Estimates from a network trained on simulations for materials that may not exist (not calculations)

According to ML-r2SCAN+rVV10, non-crystalline Ag$_{15}$In$_{13}$Se$_{41}$S$_{31}$ (at.%) (remark: a learned potential made the glass) has a Young's modulus of 28 GPa. At the ML-r2SCAN+rVV10 level, non-crystalline Si$_{0.94}$Al$_{0.06}$O$_{0.52}$N$_{0.97}$ (remark: a learned potential made the glass) shows a Young's modulus of 199 GPa. According to ML-r2SCAN, amorphous Fe68B14Si18 (remark: a learned potential made the glass; the modulus is about 15% above a fully relaxed glass's) has a Young's modulus of 173 GPa. At the ML-r2SCAN+rVV10 level, amorphous Ti77W16Nb7 oxide (remark: a learned potential made the glass) shows a Young's modulus of 95 GPa. According to ML-r2SCAN+rVV10, non-crystalline Nb$_{35}$Sn$_{23}$Ge$_{18}$S$_{24}$ (at.%) (remark: a learned potential made the glass) has a Young's modulus of 76 GPa. According to ML-r2SCAN, a-Al$_{51}$W$_{49}$ (at.%) (remark: a learned potential made the glass; the modulus is about 15% above a fully relaxed glass's) has a Young's modulus of 175 GPa. At the ML-r2SCAN+rVV10 level, non-crystalline Si$_{12}$Sb$_{25}$Te$_{10}$S$_{53}$ (at.%) (remark: a learned potential made the glass) shows a Young's modulus of 17 GPa. At the ML-r2SCAN+rVV10 level, non-crystalline In$_2$O$_3$–Ga$_2$O$_3$–WO$_3$ (74 mol% In$_2$O$_3$, 18.3 mol% Ga$_2$O$_3$, 7.7 mol% WO$_3$) (remark: a learned potential made the glass) shows a Young's modulus of 107 GPa. At the ML-r2SCAN+rVV10 level, non-crystalline B$_{44}$C$_{56}$ (at.%, density 2.815 g/cm³) (remark: a learned potential made the glass) shows a Young's modulus of 477 GPa. At the ML-r2SCAN level, a-Ti$_{77}$Si$_{23}$ (at.%) (remark: a learned potential made the glass; the modulus is about 15% above a fully relaxed glass's) shows a Young's modulus of 132 GPa. At the ML-r2SCAN+rVV10 level, amorphous Ca at 3.289 g/cm³ (remark: a learned potential made the glass) shows a Young's modulus of 65 GPa. At the ML-r2SCAN+rVV10 level, non-crystalline Al$_{0.53}$Hf$_{0.47}$O$_{0.69}$N$_{0.69}$ (remark: a learned potential made the glass) shows a Young's modulus of 172 GPa.